Machine-learning estimates, not calculations

[ML-HSE06 hybrid DFT] monoclinic ZrO2 in P21/c, Ga on O's site next to interstitial C: binding energy (positive if they attract) (Ga_O(+3) + C_i(+4) → Ga_O–C_i(+7)) = -1.29 eV